* Al<sub>3</sub>BiSb<sub>2</sub>Pd<sub>3</sub>Au<sub>2</sub> in Amm2, orthorhombic: ML-PBEsol with spin–orbit coupling electrical resistivity at 300 K 25 μΩ·cm
* Pd<sub>8</sub>AlSb<sub>2</sub> in C2/m, monoclinic: ML-DFT (r2SCAN) electrical resistivity at 300 K 15 μΩ·cm
* Ta<sub>8</sub>CdSnC<sub>3</sub> in Cm, monoclinic: ML-DFT (r2SCAN) electrical resistivity at 300 K 63 μΩ·cm
* Ta<sub>2</sub>NbRh<sub>9</sub> in P4/mmm, tetragonal: ML-DFT (r2SCAN) electrical resistivity at 300 K 11 μΩ·cm
* Mg<sub>2</sub>Be<sub>3</sub>ZnSi<sub>3</sub> in R-3, rhombohedral: ML-DFT (PBEsol) electrical resistivity at 300 K 45 μΩ·cm
* Ta<sub>13</sub>S<sub>27</sub> in R3, rhombohedral: ML-DFT (r2SCAN) electrical resistivity at 300 K 261 μΩ·cm
* Y<sub>5</sub>GeSe<sub>5</sub> in C2/m, monoclinic: ML-DFT (PBEsol) electrical resistivity at 300 K 28 μΩ·cm
* Li<sub>3</sub>Pb in Fm-3m, cubic: ML-DFT (r2SCAN) electrical resistivity at 300 K 18 μΩ·cm
* YCu<sub>3</sub>Ge<sub>2</sub> in P6/mmm, hexagonal: ML-DFT (PBEsol) electrical resistivity at 300 K 21 μΩ·cm
* Mn2NiAs2 in P-4m2: ML-DFT (r2SCAN) electrical resistivity at 300 K 51 μΩ·cm
* Rh<sub>4</sub>Al<sub>3</sub>Sb in I4/mmm, tetragonal: ML-DFT (r2SCAN) electrical resistivity at 300 K 15 μΩ·cm
* Rh<sub>3</sub>Si in C2/m, monoclinic: ML-DFT (r2SCAN) electrical resistivity at 300 K 41 μΩ·cm
* CaLa2AgPt2Au2 in P-3m1: ML-DFT (r2SCAN) electrical resistivity at 300 K 28 μΩ·cm
* LaNb<sub>3</sub>Ni<sub>2</sub>B<sub>8</sub> in Immm, orthorhombic: ML-DFT (r2SCAN) electrical resistivity at 300 K 29 μΩ·cm
* TiVSb4Rh in P-3m1: ML-PBEsol with spin–orbit coupling electrical resistivity at 300 K 79 μΩ·cm
* Zr5Sc4InN8 in R-3m: ML-DFT (PBEsol) electrical resistivity at 300 K 34 μΩ·cm